* CoGa3–Ge(111) interface: ML-r2SCAN with HSE06 band edges (remark: this method failed a lab check) E_c − E_F at the interface 0.61 eV